Surrogate-model predictions for real and hypothetical materials (not simulated directly)

Task: estimate the ML-r²SCAN result for IrPSe (space group #198).
Answer: ion-clamped dielectric constant (r²SCAN) 14.3

Q: What does ML-r2SCAN+U give for Ag₂Cu₆Ti₃SiO₁₂ (space group #2)?
A: The optical dielectric constant is 6.23.

Q: What does ML-HSE06, on the structure from r2SCAN+U give for Mn₃Ta₂O₈ (space group #88)?
A: The optical dielectric constant is 4.49.

Task: estimate the ML-r²SCAN result for KTb(CO₃)₂ (space group #15).
Answer: optical dielectric constant 2.68

Task: estimate the ML-r2SCAN+U and HSE06 result for LaCrO₄Cl (space group #12).
Answer: optical dielectric constant 3.46

Task: estimate the ML-r²SCAN result for BaAgW₂O₈ (space group #2).
Answer: ion-clamped dielectric constant (r²SCAN) 5.82

Task: estimate the ML-r²SCAN result for AlBN₂ (space group #2).
Answer: ion-clamped dielectric constant (r²SCAN) 3.94

Task: estimate the ML-r2SCAN and r2SCAN+rVV10 result for CsRb₉SnSb₄ (space group #6).
Answer: optical dielectric constant 6.43

Q: What does ML-r²SCAN give for V(SbO₃)(O₂) (space group #9)?
A: The optical dielectric constant is 4.23.

Q: What does ML-HSE give for SrNbO₂(AsO₄) (space group #14)?
A: The optical dielectric constant is 3.38.

Task: estimate the ML-HSE result for Gd₂O₂Se (space group #164).
Answer: optical dielectric constant 5.10

Task: estimate the ML-r2SCAN and r2SCAN+rVV10 result for LiSeCN (space group #14).
Answer: optical dielectric constant 3.28